formula  theory  remark  Schottky barrier to the conduction band [eV]
Zr2N2S(0001) contacted by HfRu(100)  ML-r²SCAN+rVV10 with HSE06 band edges  this method failed a lab check  -0.1
C2/m NbAs2(20-1) on Ia-3 La2O3(110)  ML-r²SCAN+rVV10 with HSE06 band edges  this method failed a lab check  2.3
monoclinic HfO2(10-1) contacted by Ni3Si(111)  ML-r²SCAN+rVV10 with HSE06 band edges  this method failed a lab check  2.3
LiH(100) contacted by Cu(110), fit 2  ML-r²SCAN+rVV10 with HSE06 band edges  this method failed a lab check  1.1
BaSrTi2O6(110) [perovskite (100)] contacted by MoC(10-10)  ML-r²SCAN+rVV10 with HSE06 band edges  this method failed a lab check  1.1
Y2SiO5(10-1) contacted by Ni5Ge3(100), fit 2  ML-r²SCAN+rVV10 with HSE06 band edges  this method failed a lab check  2.7
Im-3m Cr(111) on I-42d CdSnP2(100)  ML-r²SCAN+rVV10 with HSE06 band edges  this method failed a lab check  0.4
HfGeTe4(010) contacted by Rh(100)  ML-r²SCAN+rVV10 with HSE06 band edges  this method failed a lab check  0.4